Estimates, from a fitted model

Columns: ML-estimated Debye temperature [K]; ML-estimated bulk modulus [gigapascals]; ML-estimated formation enthalpy [eV/atom]; ML-estimated volume per atom [Å³]
AlAs2Ti5, 419 130 -0.82 16.13
Y3Zn2 (Pbcn), 252 54 -0.37 25.5
VSiGd (Pnma), 332 80 -0.65 19.49
scandium(III) bromide (ScBr3), 165 15 -1.99 30.5
BaCeO, 203 41 -2.13 28.4
Au3Mn, 195 140 -0.15 16.52
Cs3O8PV, 214 29 -2.31 19.16
BaBi2Pd (P63/mmc), 168 53 -0.74 29.7
Y0.1Ho0.9Ni0.92Sb, 321 100 -0.98 20.9
Fe2La, 223 76 0.00 18.41
C3Rb, 210 24 0.12 21.4
GePd3 (Pm-3m), 304 180 -0.48 14.39
BrNbO2 (Pnma), 274 39 -2.34 18.23
Bi2STi6, 271 110 -0.59 18.18
LaRu4Ge12, 362 130 -0.35 17.29
BaGa4MgSb2Se11, 203 32 -0.85 26.9
Ru23Ga6, 394 260 -0.07 13.82
Si2Te2Zr, 241 32 -0.65 24.2
Al2Mn, 527 100 -0.22 14.20
MgPtZr (P-62m), 238 120 -0.84 18.97
GeHf5Mg2, 265 100 -0.33 20.8
Rb3LiH6SeO6 (P-1), 241 22 -1.39 14.12
NaCl0.9Br0.1, 299 25 -2.10 23.0
Cr1.41Fe0.59As, 349 120 -0.25 13.54